# Estimates from a network trained on simulations for possibly hypothetical materials

[ML-r²SCAN+rVV10 with HSE06 band edges] P63mc CdBr2(0001) [4H polytype] on P42/mnm MgF2(110): band offset VBM(CdBr2) − VBM(MgF2) = 3.7 eV